Estimated by a model fitted to DFT

formula & symmetry & system & theory & remark & result \\
\hline
SiC & F-43m & He_i in the +2 charge state, 3C & ML-HSE06 & - & migration barrier 2.21 eV \\
monoclinic ZrO2 & P21/c & F on O's site next to In on Zr's site & estimated HSE06 & - & binding energy for all-neutral constituents 4.96 eV \\
wurtzite AlN & - & nearest-neighbour configuration of C at a site normally held by N and C at a site normally held by Al & estimated HSE06 & shallow levels aren't counted & energy of the +4/+1 transition below the conduction band bottom 4.81 eV \\
rutile GeO2 & - & Ca on the Ge site paired with substitutional Mn on the Ge sublattice & ML-predicted HSE06 & - & energy lowering upon pairing, Ca_Ge(-2) + Mn_Ge(0) → Ca_Ge–Mn_Ge(-2) 0.32 eV \\
hexagonal La2O3 & - & complex of substitutional Te on the O site and one C atom in place of a host O atom at nearest-neighbour separation & estimated HSE06 & shallow levels aren't counted & transition level above valence band (+8/+6) 0.88 eV \\
Sc2O3 & - & C(O) diffusing via V(O) carrying total charge -2, bixbyite & ML-HSE06 & - & long-range migration barrier 3.15 eV \\
Cu2O & Pn-3m & migration of interstitial Ti, cuprite, charge +3 & ML-r2SCAN & - & migration enthalpy 0.72 eV \\
cubic Y2O3 & Ia-3 & complex of the Mo_Y substitutional defect and a single B atom replacing Y at nearest-neighbour separation & surrogate HSE06 & - & stabilization energy of the pair in B_Y(-1) + Mo_Y(-1) → B_Y–Mo_Y(-2) 1.05 eV \\
α-quartz SiO2 & - & As on the O site paired with interstitial F & ML-predicted HSE06 & shallow levels aren't counted & energy of the -1/-2 transition above the valence band top 5.33 eV \\
rock-salt TiN & - & La_N bound to a nearest-neighbour N vacancy & estimated r2SCAN & - & migration barrier 3.68 eV \\
β-Si3N4 & - & Sn on Si's site next to interstitial Na & ML-predicted HSE06 & - & binding energy (positive if they attract) (Sn_Si(0) + Na_i(+1) → Sn_Si–Na_i(+1)) 0.14 eV \\
diamond cubic Si & Fd-3m & extra, interstitial Mn atom beside Pt substituting for Si & ML-predicted HSE06 & - & binding energy of the pair in charge state +1 1.27 eV \\
α-Al2O3 & R-3c & F in place of one O atom paired with a Lu_Al substitution & ML-estimated HSE06 & - & binding energy associated with F_O(+1) + Lu_Al(0) → F_O–Lu_Al(+1) 0.22 eV \\
fcc Cu & - & vacancy-mediated vanadium diffusion on the copper sublattice & estimated r²SCAN & - & migration barrier 0.77 eV \\
GaN & - & mobile interstitial Co in charge state +3, wurtzite & ML-predicted HSE06 & - & diffusion barrier 1.93 eV \\
h-BN & P63/mmc & Be replacing a B atom paired with a Ge atom occupying a B site & ML-predicted HSE06 & - & charge-neutral pair binding energy 3.82 eV \\
beta-Ga2O3 & C2/m & single Zn atom replacing Ga as a nearest neighbour of an extra Co atom between lattice sites & ML-estimated HSE06 & - & fixed-charge binding energy for Zn_Ga(-1) + Co_i(+2) → Zn_Ga–Co_i(+1) 1.2 eV \\
zinc-blende ZnS & - & Ni interstitial beside Ga at a Zn site & ML-HSE06 & shallow levels aren't counted & E_C − ε(+2/+1) 2.52 eV \\
rhombohedral perovskite LaAlO3 & - & complex of beryllium in place of one lanthanum atom and cadmium on the aluminum site & surrogate HSE06 & - & complex binding energy, Be_La(0) + Cd_Al(0) → Be_La–Cd_Al(0) 1.02 eV \\
m-HfO2 & - & Li atom at an interstitial site beside Mo at a Hf site & ML-HSE06 & shallow levels aren't counted & transition level above valence band (+3/+2) 2.41 eV \\
rutile SnO2 & - & complex of a C_O substitution and a vacant oxygen site & estimated HSE06 & - & binding energy (positive if they attract) (C_O(-1) + v_O(+2) → C_O–v_O(+1)) 1.65 eV \\
InGaZnO4 & P2/m & Ti atom occupying a Ga site paired with an extra, interstitial Cr atom, an ordered alloy & ML-predicted HSE06 & - & energy lowering upon pairing, Ti_Ga(+1) + Cr_i(+3) → Ti_Ga–Cr_i(+4) -1.07 eV \\
zincite (ZnO) & - & complex of a single P atom replacing O and substitutional Br on the O site at nearest-neighbour separation & ML-predicted HSE06 & shallow levels aren't counted & position of the +2/+1 level above the VBM 0.69 eV \\
diamond-cubic Ge & Fd-3m & Li_i defect immediately neighbouring an interstitial Li atom & ML-estimated HSE06 & - & binding energy evaluated at the conduction band's bottom 0 eV \\
bulk 2H-WS2 & - & Y on W's site next to interstitial H & ML-estimated HSE06 & - & binding energy in the neutral charge state 2.03 eV \\
B3 AlAs & - & Sb_Al-Cu_i complex & ML-estimated HSE06 & shallow levels aren't counted & energy of the +1/0 transition above the valence band top 1.9 eV \\
C & Fd-3m & N_C-Cr_i pair & ML-predicted HSE06 & - & binding energy (attraction positive) for N_C(0) + Cr_i(0) → N_C–Cr_i(0) 3.58 eV \\
orthorhombic Si2N2O & - & interstitial Y with charge +3 & ML-predicted HSE06 & - & kinetic barrier to long-range diffusion 1.3 eV \\
Hf0.5Zr0.5O2 in hafnia's polar orthorhombic form, with Hf and Zr in alternate (001) planes & - & extra C atom between lattice sites adjacent to Mn at an interstitial site & estimated HSE06 & shallow levels aren't counted & transition level above valence band (-2/-3) 4.87 eV \\
fluorite CaF2 & - & La on Ca's site next to Nb on Ca's site & ML-predicted HSE06 & - & binding energy (positive if they attract) (La_Ca(+1) + Nb_Ca(-1) → La_Ca–Nb_Ca(0)) 0.83 eV \\
TaN & P-6m2 & Sn hopping via vacancies, WC-type, on N's site, paired with a vacancy of N & estimated r2SCAN & - & diffusion barrier 5.49 eV \\
rhombohedral LiTaO3 & - & +4 state of diffusing Si interstitials & estimated r2SCAN & - & migration barrier 2.73 eV \\